A fitted model's guesses for real and hypothetical materials (not calculations):

[ML-r2SCAN+rVV10] Sc₃YNa₂P₂S₄(112) surface [Pnma, #62], from the bulk band edges: ionization potential = 4.38 eV
[ML-r2SCAN+U] VNbO₄(100) surface [P2/c, #13], from the bulk band edges: ionization potential = 5.59 eV
[ML-r²SCAN] InCd₃MgLiO₆(331) surface [Fdd2, #43], from the bulk band edges: ionization potential = 5.46 eV
[ML-r²SCAN] Be₄LiSbO₇(101̄0) surface [P6₃mc, #186], from the bulk band edges: ionization potential = 7.54 eV
[ML-r²SCAN] YBaO₂Cl(130) surface [Cmcm, #63], from the bulk band edges: ionization potential = 4.73 eV
[ML-r²SCAN] SnSc₂O₅(110) surface [Cmc2₁, #36], from the bulk band edges: ionization potential = 6.78 eV
[ML-r²SCAN] BaHfAs2O8 [P-3m1], (10-12) surface, from the bulk band edges: ionization potential = 7.86 eV
[ML-r²SCAN] PbCdMgHfO₆(010) surface [P1̄, #2], from the bulk band edges: ionization potential = 6.95 eV
[ML-HSE06] Na2SmMgAlTe5 [Pmm2], (210) surface, from the bulk band edges (remark: 4f levels left out): ionization potential = 5.25 eV
[ML-HSE06] cesium oxide(111) surface [Fm3̄m, #225], from the bulk band edges: ionization potential = 2.01 eV
[ML-HSE06] K4Zn3F10 [I4/mmm], (001) surface, from the bulk band edges: ionization potential = 6.95 eV
[ML-r2SCAN+rVV10] tribarium silicate(001) surface [Pnma, #62], from the bulk band edges: ionization potential = 2.99 eV
[ML-r²SCAN] K₄Ti₂Cs₆·4H₂O(113̄) surface [P2₁/c, #14], from the bulk band edges: ionization potential = 1.91 eV
[ML-r2SCAN+U] InCrBr₆(110) surface [I4/mmm, #139], from the bulk band edges: ionization potential = 7.26 eV
[ML-r2SCAN+U] Co₃B₇O₁₃Br(110) surface [F222, #22], from the bulk band edges: ionization potential = 7.35 eV
[ML-r2SCAN+U] FeBr2·4H2O [P21/c], (010) surface, from the bulk band edges: ionization potential = 5.63 eV